According to ML-r2SCAN+rVV10, Fm-3m SrF2(111) on C2/c MgGeO3(110) (remark: this method failed a lab check) has a separation work of 0.80 J/m².
At the ML-r2SCAN+rVV10 level, CaSe (100) on top of InGaP2 (001) [zincblende (100)] (remark: this method failed a lab check) shows a separation work of 0.82 J/m².
At the ML-r2SCAN+rVV10 level, I4/mmm MoSi2(001) on R-3m RbNdSe2(10-14) (remark: this method failed a lab check) shows a separation work of 0.81 J/m².
According to ML-r2SCAN+rVV10, R-3m Bi(0001) on P21/c CaTiSiO5(100) (remark: this method failed a lab check) has a separation work of 0.30 J/m².
According to ML-r2SCAN+rVV10, Fm-3m Ar(100) on Cmc21 Ge2N2O(010) (remark: this method failed a lab check) has a separation work of 0.12 J/m².
According to ML-r2SCAN+rVV10, Ca2Si (100) on top of CsF (100), coincidence cell 2 (remark: this method failed a lab check) has a separation work of 0.65 J/m².
According to ML-r2SCAN+rVV10, CuFeO2 (01-12) on top of KHgF3 (100) (remark: this method failed a lab check) has a separation work of 1.52 J/m².
According to ML-r2SCAN+rVV10, Cr5B3 (001) on top of LiH (100) (remark: this method failed a lab check) has a separation work of 2.04 J/m².
At the ML-r2SCAN+rVV10 level, NbRh3 (100) on top of HfSiS (001) (remark: this method failed a lab check) shows a separation work of 2.48 J/m².
At the ML-r2SCAN+rVV10 level, Au (111) on top of InP (111)B, coincidence cell 2 (remark: this method failed a lab check) shows a separation work of 1.60 J/m².
According to ML-r2SCAN+rVV10, Ti3B4 (001) on top of Ni3S2 (10-11) (remark: this method failed a lab check) has a separation work of 3.11 J/m².
According to ML-r2SCAN+rVV10, TiAlN2 (001) [rock salt (100)] on top of BaCu2O2 (112) (remark: this method failed a lab check) has a separation work of 2.13 J/m².
At the ML-r2SCAN+rVV10 level, Ag (111) on top of Zr5Ge3 (0001) (remark: this method failed a lab check) shows a separation work of 2.53 J/m².
According to ML-r2SCAN+rVV10, Pm-3m NdCd(100) on Fm-3m K2O(111) (remark: this method failed a lab check) has a separation work of 0.71 J/m².
At the ML-r2SCAN+rVV10 level, AlB2 (10-11) on top of CuBS2 (101) (remark: this method failed a lab check) shows a separation work of 1.38 J/m².
At the ML-r2SCAN+rVV10 level, MnPt (110) on top of CaSO4 (100) (remark: this method failed a lab check) shows a separation work of 0.62 J/m².
At the ML-r2SCAN+rVV10 level, LaZn5 (10-10) on top of TiN (100) (remark: this method failed a lab check) shows a separation work of 1.59 J/m².
At the ML-r2SCAN+rVV10 level, R-3m RbTmO2(10-14) on F-43m ZnTe(110) (remark: this method failed a lab check) shows a separation work of 0.45 J/m².
According to ML-r2SCAN+rVV10, VH2 (111) on top of Te2SO7 (010) (remark: this method failed a lab check) has a separation work of 0.21 J/m².
According to ML-r2SCAN+rVV10, I4/mmm Ca4P2O(001) on P21/c La2SiO5(100) (remark: this method failed a lab check) has a separation work of 1.08 J/m².
According to ML-r2SCAN+rVV10, Fm-3m TiN(100) on Pbca PdSe2(001) (remark: this method failed a lab check) has a separation work of 0.99 J/m².
At the ML-r2SCAN+rVV10 level, Fm-3m Li2S(110) on P-3m1 La2O3(0001) (remark: this method failed a lab check) shows a separation work of 1.01 J/m².
According to ML-r2SCAN+rVV10, Hf2S (10-10) on top of Hf2S (0001) (remark: this method failed a lab check) has a separation work of 3.42 J/m².
According to ML-r2SCAN+rVV10, TaN (11-20) [P-6m2] on top of Hf2Ge (211), coincidence cell 3 (remark: this method failed a lab check) has a separation work of 3.85 J/m².
According to ML-r2SCAN+rVV10, TeO2 (110) on top of K2PdCl4 (201), coincidence cell 2 (remark: this method failed a lab check) has a separation work of 0.26 J/m².
According to ML-r2SCAN+rVV10, PtSb (10-10) on top of CrB4 (001) (remark: this method failed a lab check) has a separation work of 2.11 J/m².
According to ML-r2SCAN+rVV10, R-3m Ca2Pt3O8(0001) on Immm Sr2PdO3(001) (remark: this method failed a lab check) has a separation work of 1.16 J/m².
At the ML-r2SCAN+rVV10 level, Hf3Si2 (110) on top of Ru (0001) (remark: this method failed a lab check) shows a separation work of 5.15 J/m².
According to ML-r2SCAN+rVV10, Pd3Sn (111) on top of Hf (0001), coincidence cell 3 (remark: this method failed a lab check) has a separation work of 4.05 J/m².
At the ML-r2SCAN+rVV10 level, CaWO4 (001) on top of Sc2S3 (001) (remark: this method failed a lab check) shows a separation work of 0.86 J/m².
According to ML-r2SCAN+rVV10, La2Zr2O7 (110) on top of IrO2 (100) (remark: this method failed a lab check) has a separation work of 1.26 J/m².
At the ML-r2SCAN+rVV10 level, Pd (110) on top of TaIr3 (110) (remark: this method failed a lab check) shows a separation work of 5.64 J/m².